All results below come from a machine-learned surrogate that estimates what the named method would give; none is a calculation or measurement. Some random noise has been added.

The ML-predicted HSE06 functional places the pairing energy (energy cost of separating the pair) for neutral pair from neutral constituents for vanadium on Ge's site next to interstitial Ag in diamond-cubic Ge (Fd-3m) at 0.8 eV.
Based on ML-predicted HSE06, the interstitial trapping energy (energy before capture minus energy after, neutral charge states throughout) for diamond cubic Si (No. 227) containing an extra Au atom between lattice sites attached to the B4V cluster is estimated at 4.3 eV.
Turning to a vacancy whose nearest neighbours include two Ge and two As in Si (elemental silicon), the ML-predicted HSE06 overall cluster binding energy (all species neutral, positive when more stable than the fully separated parts) amounts to 4.2 eV.
For the Nb_i defect trapped by a vacancy whose nearest neighbours include four Be in diamond-cubic Ge (Fd-3m) (remark: all defects neutral), we find the ML-predicted HSE06 stepwise interstitial binding energy to be 2.5 eV.
Density functional theory with ML-predicted HSE06 puts the binding energy of the complex for neutral defects (positive = bound) for Ga replacing Si neighboring Pt replacing Ge in zinc-blende Si0.5Ge0.5 (ordered alloy structure) at about -0.2 eV.
Result for a single AsPV defect in elemental silicon-I, ML-predicted HSE06 level, vacancy-dopant cluster binding energy (amount by which the neutral cluster lies below all its isolated neutral parts): about 3.7 eV.
